Wherever a method is named below, the value is a machine-learned estimate of what it would give, not a calculation or measurement. Some random noise has been added.

Property: vacancy-dopant cluster binding energy (amount by which the neutral cluster lies below all its isolated neutral parts); system: a vacancy decorated with one Zn and three Be on adjacent substitutional sites in diamond-cubic germanium; surrogate HSE06 value: 3.22 eV.
System: a vacancy whose nearest neighbours include four Sb in diamond-cubic germanium after capturing a single tantalum interstitial (remark: all defects neutral); functional: surrogate HSE06; binding energy of the added interstitial: 1.52 eV.
For the vacancy-centred Sb2V cluster in diamond-cubic Ge (Fd-3m) with an interstitial chlorine atom attached, the surrogate HSE06 capture energy (drop in energy on adding one neutral interstitial to the neutral cluster) is about 2.2 eV.
With exchange and correlation described by surrogate HSE06, the complex binding energy for neutral pair from neutral constituents (energy cost of separating the pair) for Be on a lattice site adjacent to a Zr interstitial defect (Be_Si–Zr_i) in Si (silicon) is about 2.75 eV.
Turning to the vacancy-dopant cluster Zn2B2V in Si-I, the surrogate HSE06 total complex binding energy (summed formation energies of the neutral constituents minus that of the neutral cluster) amounts to 4.6 eV.
For the Co-vacancy pair (Co_{i}–V_{Ge}) in zinc blende Si0.5Ge0.5 (ordered arrangement of the alloy atoms), the Eb for neutral defects (positive = bound) at the surrogate HSE06 level of theory is 3.46 eV.
In surrogate HSE06, the complex binding energy (isolated defects minus complex) for neutral defects associated with Mg on Si's site next to interstitial Na in diamond cubic Si (Fd-3m) is 1.6 eV.
Using surrogate HSE06, we find that the binding energy (neutral defects, positive = bound) for Cd on the Ge site adjacent to H on the Ge site in zinc-blende Si0.5Ge0.5 (an ordered alloy) is 1.2 eV.
Density functional theory with surrogate HSE06 puts the neutral-interstitial binding energy for the Al2V complex in diamond cubic elemental silicon (Fd-3m, No. 227) after capturing a single chromium interstitial at 2.4 eV.
